Estimated by a model fitted to DFT

Q: What does surrogate HSE06 give for the P-on-Ga substitution with the Be_i defect as its nearest neighbour in wurtzite GaN (space group P63mc)?
A: The binding energy in the neutral charge state is 1.6 eV.

Task: estimate the ML-predicted HSE06 result for the Mg-on-W substitution immediately neighbouring Ag at a site normally held by W in 2H-WS2.
Answer: binding energy (positive if they attract) (Ag_W(0) + Mg_W(-1) → Ag_W–Mg_W(-1)) 1.17 eV

Task: estimate the ML-estimated HSE06 result for the first-neighbour pair formed by the H interstitial and substitutional Cl on the O site in rock-salt MgO (remark: shallow levels aren't counted).
Answer: ε(+2/0) referenced to the valence band edge 4.4 eV

Task: estimate the ML-predicted HSE06 result for the Fe_i defect next to Sc at a site normally held by Zr in HfZrO4 (space group Pc) (an ordered alloy).
Answer: binding energy (positive if they attract) (Sc_Zr(-1) + Fe_i(+2) → Sc_Zr–Fe_i(+1)) 0.65 eV

Task: estimate the surrogate HSE06 result for Al on Ti's site next to C on Ti's site in anatase TiO2.
Answer: binding energy for Al_Ti(0) + C_Ti(+1) → Al_Ti–C_Ti(+1) 0.71 eV

Q: What does estimated HSE06 give for the first-neighbour pair formed by an interstitial F atom and the Ti-on-Zn substitution in wurtzite ZnO (space group P63mc)?
A: The pair binding energy for a Fermi level at the valence band's top is 0.35 eV.

Q: What does ML-predicted r2SCAN give for S on interstitial sites in the -2 charge state in SiC (space group F-43m) (3C)?
A: The migration energy is 1.87 eV.

Q: What does estimated HSE06 give for mobile interstitial P in charge state -1 in bulk 2H-MoS2?
A: The migration barrier is 0.98 eV.

Q: What does ML-predicted HSE06 give for the C_Ge-Ni_i complex in germanium?
A: The charge-neutral pair binding energy is 0.21 eV.

Task: estimate the estimated r2SCAN result for the S_Te-V_Te pair in the +1 charge state in zinc-blende CdTe.
Answer: diffusion barrier 1.41 eV

Task: estimate the estimated r2SCAN result for interstitial selenium diffusion in HfO2 (space group Pca21) (polar orthorhombic, charge +6).
Answer: long-range migration barrier 2.42 eV

Task: estimate the ML-estimated HSE06 result for Ga on Hf's site next to interstitial F in zircon-type HfSiO4 (remark: shallow levels aren't counted).
Answer: transition level above valence band (-2/-4) 6.83 eV

Q: What does ML-estimated HSE06 give for Ca substituting for In immediately neighbouring Si on the In sublattice in bixbyite In2O3 (space group Ia-3)?
A: The binding energy associated with Ca_In(+1) + Si_In(+1) → Ca_In–Si_In(+2) is 0.77 eV.

Q: What does surrogate HSE06 give for the Mo_In-Cr_i complex in zinc-blende InP (space group F-43m)?
A: The binding energy, neutral complex from neutral partners is 0.85 eV.

Task: estimate the ML-estimated HSE06 result for one Ge atom in place of a host Ti atom paired with substitutional As on the O site at nearest-neighbour distance in tetragonal SrTiO3 (remark: shallow levels aren't counted).
Answer: thermodynamic charge transition level (+7/+5) from the valence band 0.75 eV

Q: What does surrogate r2SCAN give for the +2 state of interstitial Si in C (diamond-cubic)?
A: The long-range migration barrier is 2.7 eV.

Q: What does ML-HSE06 give for substitutional W on the Si sublattice next to a missing Si atom in ZrSiO4 (space group I41/amd) (remark: shallow levels aren't counted)?
A: The energy of the +1/-2 transition above the valence band top is 2.36 eV.

Task: estimate the ML-predicted r2SCAN result for the +1 state of Mn in interstitial configuration in Ga2O3 (space group C2/m) (β-phase).
Answer: diffusion barrier 0.29 eV

Task: estimate the ML-HSE06 result for the Ga_Al-Co_i pair in rhombohedral LaAlO3 (space group R-3c).
Answer: neutral complex dissociation energy 0.14 eV

Q: What does surrogate HSE06 give for the Mn_Al-S_N pair in wurtzite AlN (remark: shallow levels aren't counted)?
A: The transition level above valence band (+1/0) is 1.79 eV.

Task: estimate the surrogate HSE06 result for the 1NN complex of substitutional Na on the Zr site with a single C atom replacing Zr in monoclinic ZrO2 (space group P21/c) (remark: shallow levels aren't counted).
Answer: energy of the -3/-5 transition above the valence band top 4.79 eV

Task: estimate the ML-estimated HSE06 result for In on Si's site next to Y on Si's site in β-Si3N4.
Answer: binding energy, neutral complex from neutral partners 0.42 eV

Task: estimate the ML-HSE06 result for Ge on Sn's site next to N on O's site in rutile SnO2 (remark: shallow levels aren't counted).
Answer: thermodynamic charge transition level (+5/+4) from the valence band 0.47 eV

Task: estimate the ML-HSE06 result for N at an interstitial site and substitutional F on the O site side by side in α-quartz SiO2.
Answer: stabilization energy of the pair in F_O(-1) + N_i(-1) → F_O–N_i(-2) -0.2 eV

Task: estimate the ML-HSE06 result for Y substituting for Ga immediately neighbouring an empty Ga lattice site in zinc-blende GaAs (space group F-43m) (remark: shallow levels aren't counted).
Answer: transition level above valence band (-2/-3) 0.72 eV

Q: What does surrogate HSE06 give for the Pd_Si substitutional defect immediately neighbouring a single B atom replacing Si in diamond cubic Si (space group Fd-3m)?
A: The binding energy of the +1 complex is 0.71 eV.

Q: What does ML-estimated r2SCAN give for Si-site Sb with an adjacent Si vacancy in CoSi2 (fluorite-type)?
A: The long-range migration barrier is 2.07 eV.

Task: estimate the surrogate HSE06 result for the nearest-neighbour pair of As occupying one La site and a single Ge atom replacing La in hexagonal La2O3 (remark: shallow levels aren't counted).
Answer: energy of the +1/-1 transition above the valence band top 3.34 eV

Q: What does surrogate r2SCAN give for Re migration by the vacancy mechanism in TiN (space group Fm-3m) (rock-salt, on N's site, paired with a vacancy of N)?
A: The migration barrier is 3.91 eV.

Task: estimate the ML-predicted HSE06 result for an Y atom occupying an In site next to an In vacancy in crystalline InGaZnO4, with Ga and Zn ordered in rows.
Answer: complex binding energy, Y_In(0) + v_In(-3) → Y_In–v_In(-3) 0.16 eV

Task: estimate the surrogate HSE06 result for a complex of boron at a nitrogen site and a lithium atom at an interstitial site in h-BN (space group P63/mmc) (remark: shallow levels aren't counted).
Answer: transition level for +1/0 relative to the VBM 1.84 eV

Q: What does estimated HSE06 give for N substituting F and migrating via a F vacancy in the -1 charge state in YF3 (space group Pnma) (orthorhombic)?
A: The migration barrier is 0.91 eV.